The ML-estimated thermal conductivity of Zr0.84Y0.16O1.926 is roughly 2.04 W/(m K).